Estimated by a model fitted to DFT

surrogate HSE06 predicts that the Mg-Be pair (Mg_{Hf}–Be_{Hf}) in monoclinic hafnia (P2_1/c) has a pair binding energy (Be_{Hf}^{+} + Mg_{Hf}^{0} -> (Be_{Hf}–Mg_{Hf})^{+}, energy released on pairing) of 1.31 eV.
ML-estimated HSE06 gives the Cl-Al pair (Cl_{C}–Al_{Si}) in 4H-silicon carbide (remark: shallow levels aren't counted) a (-/2-) defect level above the top of the valence band of 3.14 eV.